Surrogate-model predictions

monoclinic HfO<sub>2</sub>, C-Be pair (C<sub>O</sub>–Be<sub>i</sub>); ML-estimated HSE06; binding energy (positive if they attract) (Fermi level at the conduction band's bottom) 0.31 eV